monoclinic Cs$_3$LuI$_6$ (C2, monoclinic)
functional: ML-r2SCAN+rVV10
predicted band gap: 4.0 eV

monolayer GeS on Co(10-10)
functional: ML-r2SCAN+rVV10 with HSE06 band edges
remark: this method failed a lab check
electron barrier: 0.8 eV